Machine-learning estimates, not calculations

Crystal & Theory & Remark & Work of separation [J/m²] \\
\hline
PdF$_{4}$(010) (Fdd2)/BaSb$_{2}$O$_{6}$(11$\bar{2}$0) (P$\bar{3}$1m) & ML-predicted r²SCAN+rVV10 & - & 1.53 \\
Ti(0001) (P6$_{3}$/mmc)/SiO$_{2}$(110) (I$\bar{4}$2d) & ML-predicted r²SCAN+rVV10 & this method failed a lab check: work of separation & 3.08 \\
P63/mmc AuSn(0001) on P63mc MoN(11-20) & ML-predicted r²SCAN+rVV10 & - & 2.24 \\
Ni(111) deposited on Mg-terminated MgB$_{2}$(0001) (aluminium diboride structure) & ML-predicted r²SCAN+rVV10 & this method has passed no lab check, and failed one on pairs that react & 3.55 \\
TaNi$_{3}$(001) (Pmmn)/TbZn(110) (Pm$\bar{3}$m) & ML-predicted r²SCAN+rVV10 & - & 3.42 \\
RuO$_{2}$(101) (P4$_{2}$/mnm)/CoPt(001) (P4/mmm) & ML-predicted r²SCAN+rVV10 & - & 3.35 \\
LuNbO$_{4}$(010) (C2/c)/ZnS(110) (F$\bar{4}$3m) & ML-predicted r²SCAN+rVV10 & - & 0.54 \\
Ta(110) (Im$\bar{3}$m)/Lu$_{2}$Si$_{2}$O$_{7}$(010) (C2/m) & ML-predicted r²SCAN+rVV10 & this method failed a lab check: work of separation & 1.51 \\